At the ML-r²SCAN level, La2Mg2Sn (space group P4/mbm) shows a single-crystal elastic constant C12 of 31 GPa.

According to ML-r²SCAN, Ti3Al7NiPt (space group C222) has a single-crystal elastic constant C12 of 82 GPa.

At the ML-r2SCAN+U level, rhombohedral Ir$_2$CoNiO$_6$ (space group R3, no. 146) shows a single-crystal elastic constant C12 of 184 GPa.

At the ML-r²SCAN level, Y9Mg3Sc3TiNi8 (space group Fd-3m) shows a single-crystal elastic constant C12 of 53 GPa.

At the ML-r²SCAN level, BaRhAs (space group P213) shows a single-crystal elastic constant C12 of 62 GPa.

According to ML-r²SCAN, Sr3Re2Ge (space group Cmcm) has a single-crystal elastic constant C12 of 27 GPa.

According to ML-r²SCAN, ThRhAsO (space group P4/nmm) has a single-crystal elastic constant C12 of 108 GPa.

According to ML-r²SCAN, MnNbO4 (space group I41md) has a single-crystal elastic constant C12 of 23 GPa.

At the ML-r²SCAN level, tetragonal SnZn$_2$Pd$_4$Ge (space group P4/mmm, no. 123) shows a single-crystal elastic constant C12 of 104 GPa.

At the ML-r2SCAN+rVV10 level, tetragonal Ca$_4$Ba$_4$AsPN$_4$ (space group P4mm, no. 99) shows a single-crystal elastic constant C12 of 37 GPa.

At the ML-r2SCAN+rVV10 level, monoclinic MoHg$_2$MnSe$_6$ (space group C2/m, no. 12) shows a single-crystal elastic constant C12 of 22 GPa.

According to ML-r2SCAN+rVV10, monoclinic SbOF (space group Cc, no. 9) has a single-crystal elastic constant C12 of 12 GPa.

According to ML-r²SCAN, orthorhombic Al$_5$Nb$_6$Th$_6$B$_4$N$_3$ (space group Cmm2, no. 35) has a single-crystal elastic constant C12 of 85 GPa.

At the ML-r²SCAN level, monoclinic Al$_2$RaGe$_2$O$_8$ (space group Cm, no. 8) shows a single-crystal elastic constant C12 of 47 GPa.

According to ML-r²SCAN, tetragonal In$_2$CoY$_3$ (space group P4/mmm, no. 123) has a single-crystal elastic constant C12 of 44 GPa.

At the ML-r²SCAN level, orthorhombic PtBaSi$_2$ (space group Cmcm, no. 63) shows a single-crystal elastic constant C12 of 57 GPa.

According to ML-r²SCAN, orthorhombic Ir$_2$CoScC$_2$ (space group Cmmm, no. 65) has a single-crystal elastic constant C12 of 140 GPa.

According to ML-r2SCAN+rVV10 and r2SCAN, rhombohedral IrY$_3$O$_6$ (space group R$\bar{3}$, no. 148) has a single-crystal elastic constant C12 of 133 GPa.

According to ML-r²SCAN, Hf9Zn2Al (space group P4/mmm) has a single-crystal elastic constant C12 of 82 GPa.

According to ML-r²SCAN, RbAg3SeS (space group Cm) has a single-crystal elastic constant C12 of 21 GPa.

At the ML-r²SCAN level, monoclinic In$_2$CoCa$_8$ (space group C2/m, no. 12) shows a single-crystal elastic constant C12 of 17 GPa.

According to ML-r2SCAN+U, monoclinic V$_8$MgO$_{20}$ (space group Pm, no. 6) has a single-crystal elastic constant C12 of 53 GPa.

At the ML-r²SCAN level, triclinic Ti$_3$ScTe$_6$ (space group P$\bar{1}$, no. 2) shows a single-crystal elastic constant C12 of 24 GPa.

At the ML-r²SCAN level, Ga3AsP2Ru6 (space group I-4m2) shows a single-crystal elastic constant C12 of 143 GPa.